Surrogate-model predictions

- PaAs(100)/LaZn(100) stack: surrogate r²SCAN+rVV10 work of separation 1.85 J/m²